Calculated results with some random noise added

* polar orthorhombic HfO2 in Pca21, nitrogen at an oxygen site beside nitrogen at an oxygen site: approximate HSE06 binding energy (positive if they attract) (N_O(0) + N_O(+1) → N_O–N_O(+1)) 2.23 eV